Estimated by a model fitted to DFT

polar orthorhombic HfO2, La in place of one Hf atom next to an extra, interstitial Cu atom by ML-estimated HSE06 -> binding energy (positive if they attract) (La_Hf(-1) + Cu_i(-3) → La_Hf–Cu_i(-4)) 0.23 eV
monoclinic ZrO2, Na on Zr's site next to Nb on Zr's site by estimated HSE06 -> binding energy (positive if they attract) (Na_Zr(-3) + Nb_Zr(+1) → Na_Zr–Nb_Zr(-2)) 0.84 eV
4H-SiC, Cl on C's site next to S on Si's site by estimated HSE06 -> binding energy of the +3 complex 1.42 eV
α-Al2O3, Se substituting for O next to Zn on the Al site by ML-HSE06 -> binding energy (positive if they attract) (Se_O(+2) + Zn_Al(+1) → Se_O–Zn_Al(+3)) 1.97 eV
α-GaN, extra, interstitial lithium atom beside interstitial chlorine by ML-HSE06 -> binding energy (positive if they attract) (Cl_i(0) + Li_i(+1) → Cl_i–Li_i(+1)) 0.42 eV
Si-I, nearest-neighbour configuration of the P-on-Si substitution and a single H interstitial by estimated HSE06 -> binding energy (attraction positive) for P_Si(+1) + H_i(-1) → P_Si–H_i(0) 0.95 eV
HfZrO4 (Pc), substitutional B on the Zr site and As on the O sublattice on neighbouring sites, an ordered alloy by surrogate HSE06 -> complex binding energy for total charge +4 4.36 eV
zinc-blende SiGe (F-43m), La at a Ge site paired with interstitial H, an ordered alloy by ML-predicted HSE06 -> reaction energy gain for La_Ge(+1) + H_i(+1) → La_Ge–H_i(+2) 0.61 eV